# Machine-learning estimates (not calculations)

Formula	Method	Remark	Result
non-crystalline Te60As31Se9	ML-HSE06 hybrid DFT	a learned potential made the glass	estimated band gap excluding tail states 1.35 eV
non-crystalline Te57Sb27Se9Ga7	ML-HSE06 hybrid DFT	a learned potential made the glass	estimated band gap excluding tail states 1.29 eV
amorphous Sb13Ge5S60Te22	ML-HSE06 hybrid DFT	a learned potential made the glass	estimated band gap excluding tail states 1.76 eV
non-crystalline Te50Se26Si19Sb5	ML-HSE06 hybrid DFT	a learned potential made the glass	estimated band gap excluding tail states 1.74 eV
amorphous Sb69Mg31 oxynitride with 9% N	ML-HSE06 hybrid DFT	a learned potential made the glass	estimated E_g (with band tails) 3.22 eV
non-crystalline La2O3-Al2O3-SiO2 (molar ratio 26.7:26:47.3)	ML-r2SCAN meta-GGA	a learned potential made the glass	estimated E_g (with band tails) 4.38 eV
non-crystalline SiO2-Al2O3-Y2O3 (molar ratio 78.8:15.2:6.1)	ML-r2SCAN meta-GGA	a learned potential made the glass	estimated E_g (with band tails) 4.71 eV
non-crystalline Te50Se19Ga14Ge12Si5	ML-HSE06 hybrid DFT	a learned potential made the glass	estimated band gap excluding tail states 1.53 eV
non-crystalline Te49S29Si22	ML-HSE06 hybrid DFT	a learned potential made the glass	estimated band gap excluding tail states 1.92 eV
amorphous Ga oxynitride with 12% N	ML-HSE06 hybrid DFT	a learned potential made the glass	estimated E_g (with band tails) 3.53 eV
non-crystalline Si0.71Sc0.29O1.15N0.47	ML-HSE06 hybrid DFT	a learned potential made the glass	estimated E_g (with band tails) 4.33 eV
non-crystalline Ta2O5-Sc2O3-La2O3 (molar ratio 52:32:16)	ML-HSE06 hybrid DFT	a learned potential made the glass	estimated E_g (with band tails) 4.91 eV